# Machine-learning estimates (not simulated directly)

rhombohedral CaBa2Ge7B2 in R-3m
functional: ML-r2SCAN meta-GGA
unscreened intraband plasma energy: 2.0 eV

Ba2Sr3Zn12GaAu4 in R32
functional: ML-r2SCAN meta-GGA
unscreened intraband plasma energy: 3.2 eV

tetragonal Ag5Fe4 in I4/mmm
functional: ML-r2SCAN meta-GGA
unscreened intraband plasma energy: 5.9 eV

ZrTi3Ga2 in P-3m1
functional: ML-r2SCAN meta-GGA
unscreened intraband plasma energy: 3.0 eV

monoclinic AuSc3Ge3 in C2/m
functional: ML-r2SCAN meta-GGA
unscreened intraband plasma energy: 2.2 eV

orthorhombic Pd3Ir3Mo4Ta2 in Pmm2
functional: ML-r2SCAN meta-GGA
unscreened intraband plasma energy: 4.6 eV

cubic NbTi3O4 in Pm-3m
functional: ML-r2SCAN meta-GGA
unscreened intraband plasma energy: 5.8 eV

Y3Au8Zn in R3m
functional: ML-r2SCAN meta-GGA
unscreened intraband plasma energy: 3.6 eV

orthorhombic Sn2Ga3In4Ba3 in Imm2
functional: ML-r2SCAN meta-GGA
unscreened intraband plasma energy: 3.5 eV

hexagonal ordered YPdSi0.5Ge0.5 in P-6m2
functional: ML-r2SCAN meta-GGA
unscreened intraband plasma energy: 4.4 eV

tetragonal ordered Ti0.4Hf0.6 in P4/nmm
functional: ML-r2SCAN meta-GGA
unscreened intraband plasma energy: 3.6 eV

orthorhombic Mn4SiB in Pnma
functional: ML-r2SCAN meta-GGA
unscreened intraband plasma energy: 2.3 eV

tetragonal Ir7MgSb2 in I4/mmm
functional: ML-r2SCAN meta-GGA
unscreened intraband plasma energy: 4.1 eV

hexagonal Zn6Y2Sr in P6/mmm
functional: ML-r2SCAN meta-GGA
unscreened intraband plasma energy: 4.6 eV

WNi3Ga2 in P4/mmm
functional: ML-r2SCAN meta-GGA
unscreened intraband plasma energy: 5.6 eV

orthorhombic TaCaC in Pmmn
functional: ML-r2SCAN meta-GGA
unscreened intraband plasma energy: 3.6 eV

NaSc4B4O2N in P-3m1
functional: ML-r2SCAN meta-GGA
unscreened intraband plasma energy: 3.1 eV

monoclinic Rh4AgGa2Mg2Sr3 in P21/m
functional: ML-r2SCAN meta-GGA
unscreened intraband plasma energy: 3.0 eV

tetragonal Nb2ZrN in P4/mmm
functional: ML-r2SCAN meta-GGA
unscreened intraband plasma energy: 5.1 eV

orthorhombic ordered Al0.625In0.375 in Cmcm
functional: ML-r2SCAN meta-GGA
unscreened intraband plasma energy: 8.3 eV

triclinic Pt9Cu4Ti12Y6La4 in P-1
functional: ML-r2SCAN meta-GGA
unscreened intraband plasma energy: 1.9 eV

Sr2Mg3Al in P63/mmc
functional: ML-r2SCAN meta-GGA
unscreened intraband plasma energy: 3.3 eV

cubic SnFeMn2 in F-43m
functional: ML-r2SCAN meta-GGA
unscreened intraband plasma energy: 2.9 eV

monoclinic Sn3Tl9Dy15Sr5 in Pm
functional: ML-r2SCAN meta-GGA
unscreened intraband plasma energy: 1.1 eV

trigonal Cu28ZnHf3 in P-3m1
functional: ML-r2SCAN meta-GGA
unscreened intraband plasma energy: 4.2 eV

tetragonal Fe4VHf5 in P4/mmm
functional: ML-r2SCAN meta-GGA
unscreened intraband plasma energy: 2.7 eV

tetragonal Fe2WV in P4/mmm
functional: ML-r2SCAN meta-GGA
unscreened intraband plasma energy: 4.8 eV

Pd3Ga5 in Cmmm
functional: ML-r2SCAN meta-GGA
unscreened intraband plasma energy: 5.9 eV

cubic RhY3Ta in Pm-3m
functional: ML-r2SCAN meta-GGA
unscreened intraband plasma energy: 3.3 eV

tetragonal NiMgLaGe2 in I-4m2
functional: ML-r2SCAN meta-GGA
unscreened intraband plasma energy: 3.6 eV

tetragonal ordered Hf0.8Ti0.2C in I4/mmm
functional: ML-r2SCAN meta-GGA
unscreened intraband plasma energy: 3.5 eV

tetragonal Mn2YSb2 in I4/mmm
functional: ML-r2SCAN meta-GGA
unscreened intraband plasma energy: 2.3 eV